Properties predicted by machine learning

- body-centered cubic W, single copper impurity atom: ML-r2SCAN solution energy E_sol (elemental solute reference) 1.63 eV
- Ba1 Ca18 O27 Sr8 [R-3m]: ML-PBEsol B_0 102 GPa